Properties predicted by machine learning for real and hypothetical materials.

We ran ML-r2SCAN+U+rVV10 on FeOBr (Pmmn) and found that its minimal lattice thermal conductivity (k$_{min}$) is 0.71 W/(m·K).
When ScRhGa$_{5}$ (P4/mmm) is calculated with ML-r²SCAN, the bulk/shear modulus ratio is 2.1.
When K2Sc2HfS6 (C2/m) is calculated with ML-r2SCAN+rVV10, the VB1–VB2 splitting is 0.00 eV.
We ran ML-r²SCAN on Ba4Al3Ni2 (C2/m) and found that its imaginary part of the interband dielectric function at 0.75 eV is 35.
When Ge$_{2}$MnSnO$_{4}$ (I$\bar{4}$) is calculated with ML-r2SCAN and HSE06, the single-crystal elastic constant C11 is 73 GPa.
When Co$_{2}$GaRh$_{3}$S$_{8}$ (R$\bar{3}$m) is calculated with ML-r2SCAN+rVV10, the density ρ is 5.3 g/cm^3.
When Mg$_{2}$Ni$_{5}$GeB$_{2}$ (P4/mbm) is calculated with ML-r²SCAN, the maximum local spin magnetic moment μ$_{spin}$ within a sphere is 0.2 μ_B.
We ran ML-r²SCAN on CaMg$_{6}$Ga$_{2}$ (P$\bar{3}$) and found that its V/N is 23 A^3/atom.
We ran ML-r²SCAN on Hf6N2Tl (Cmmm) and found that its solar absorptance of an opaque sample is 47 %.
We ran ML-r2SCAN with HSE06 band edges on NiSb2 on AlN(0001) (remark: this method failed a lab check) and found that its p-SBH is 3.3 eV.
When Co$_{3}$CuGeMo$_{2}$N (P4/mmm) is calculated with ML-r²SCAN, the bulk modulus is 231 GPa.
When CeCoP$_{2}$ (P4/nmm) is calculated with ML-r²SCAN, the resistivity–mean free path product (ρλ) is 18 ×10⁻¹⁶ Ω m².
We ran ML-r²SCAN on NaCu$_{2}$Se$_{2}$ (I4/mmm) and found that its volume-normalized absorption cross section of a small nanosphere in water (700–1350 nm) is 22 μm²/μm³.
When C14H14Rh2Cl2N4 (P21) is calculated with ML-r2SCAN+SOC, the conduction-band spin splitting is 0 meV.
When Ca$_{4}$As$_{2}$Te (I$\bar{4}$2d) is calculated with ML-r2SCAN+rVV10, the vibrational free energy at 200 K is 1 meV per atom.
When CeCaF6 (Fm-3m) is calculated with ML-r²SCAN, the separation of the two highest valence bands in the VBM spin channel is 0.00 eV.